SrMg₂N₂ (10-11)/Ag₂SO₄ (011) junction by ML-r²SCAN+rVV10 with HSE06 band edges → valence band lineup (SrMg₂N₂ measured from Ag₂SO₄) 1.78 eV
Au₃AgMg₂Ca₃ [Amm2] by ML-DFT (r2SCAN) → elastic shear modulus 22.5 GPa
SnMgCaF₆ [P312] by ML-DFT (r2SCAN) → elastic shear modulus 21.3 GPa
Sn₂MgCaRa₄Se₈ [P2/m] by ML-r²SCAN and r²SCAN+rVV10 → static k value 34.5
Au₃Rh₂Pt₁₃Y [Cmme] by ML-DFT-PBEsol → estimated E_g 0.00 eV
Hf₂MnCa₃O₉ [P-3m1], 300 K by ML-r²SCAN+U → κ_L (isotopically pure) 3.7 W/m·K
a-(TiO₂)₀.₅₃₈(Sc₂O₃)₀.₁₇(SiO₂)₀.₂₉₂ by ML-DFT (r2SCAN) (remark: a learned potential made the glass) → estimated E_g (with band tails) 3.10 eV
Cr₃SbO₆ (11-26) surface [R-3] by ML-DFT (r2SCAN) → ionization potential (IP) 4.75 eV
a-Al₀.₈₁Hf₀.₁₉O₀.₉₅₃N₀.₄₂₈ by ML-r²SCAN with HSE06's shift (remark: a learned potential made the glass; this method failed a lab check) → estimated band gap energy by the Tauc method 4.40 eV
SrCaZnSb2 [Cmc21] by ML-r²SCAN and r²SCAN+rVV10 → static k value 17.8
GaInFeF₆ (1 1 -1) surface [C2], from the bulk band edges by ML-r²SCAN+U+rVV10 → ionization potential (IP) 5.69 eV
NbAlVBr8 [F-43m] by ML-r²SCAN+U → formation energy -1.13 eV per atom
crystalline VWN₂ deposited on a-Al₂O₃ by ML-DFT (r2SCAN) (remark: a learned potential made the glass) → unrelaxed interfacial separation energy per unit area 1.59 J m-2
Zr₅SiSb₃ [P6₃/mcm] by ML-PBEsol+SOC → room-temperature resistivity 60 μΩ·cm
SGa3Ge [P4/mmm] by ML-DFT (r2SCAN) → estimated E_g 0.00 eV
rock-salt NbN (100)/SiSe₂ (110) interface by ML-r²SCAN+rVV10 with HSE06 band edges (remark: this method failed a lab check) → Φ_Bn 0.17 eV
Al₄ScLa (1 0 0) surface [F-43m] by ML-DFT (r2SCAN) → electron work function 3.26 eV
CeNa₃Br₇ [Cm] by ML-r²SCAN+rVV10 → formation energy -1.75 eV per atom
SrP₃ [C2/m], chlorine substitutional on phosphorus (Cl_P), under the most favorable growth conditions for the defect by ML-r²SCAN with HSE06 band edges (remark: further charges may be stable) → ΔH_f (E_F = E_VBM + E_g/2) 1.84 eV
cubic ZnS (110)/AgCoO₂ (0001) junction by ML-r²SCAN+rVV10 with HSE06 band edges → valence band lineup (ZnS measured from AgCoO₂) -1.08 eV
a-Ga₂₇Sb₂₆Te₄₁Se₆ (at.%) by ML-r²SCAN+rVV10 (remark: a learned potential made the glass) → Young's modulus 29.6 GPa
Sc₂Ba₃P₄ [C2/c], temperature: 300 by ML-DFT (r2SCAN) → κ_L (avg., isotopically pure, 300 K, r2SCAN-BTE) 1.45 W/m·K
Mo(110) on BN(0001) (layered boron nitride structure) by ML-r²SCAN+rVV10 with HSE06 band edges → Φ_Bn 2.71 eV
HgMgRbCsTeP [P2/m], temperature: 300 by ML-DFT (r2SCAN) → κ_L (avg., isotopically pure, 300 K, r2SCAN-BTE) 0.52 W/m·K
amorphous Hf36Sn30Y19Sc15 oxynitride with 37% N by ML-DFT (r2SCAN) (remark: a learned potential made the glass) → total dielectric constant (electronic + ionic) 21.7
Y₄O₄Se₃ [Amm2] by ML-DFT (r2SCAN) (remark: without LO-TO splitting) → maximum zone-center phonon frequency (no LO-TO splitting) 522 cm⁻¹
Rh (111) in contact with TiB (101) (FeB type) by ML-r²SCAN+rVV10 (remark: this method failed a lab check) → work of separation 4.97 J m-2
Tl₃Pd₅ (3 1 0) surface [Cmcm] by ML-DFT (r2SCAN) → surface energy 0.94 J m-2
HgPd₄Pm (1 1 0) surface [F-43m] by ML-DFT (r2SCAN) → surface energy 1.35 J m-2
W₆CuSe₈ (10-11) surface [R-3] by ML-DFT (r2SCAN) → r²SCAN adsorption energy of H 0.07 eV
Co (0001) in contact with C (001) (diamond structure) by ML-r²SCAN+rVV10 with HSE06 band edges → Φ_Bn 4.37 eV
luzonite-type Ga₃InN₄, phosphorus substitutional on nitrogen (P_N) by ML-hybrid DFT (HSE06) (remark: further charges may be stable) → (+/0) charge transition level above the VBM 0.40 eV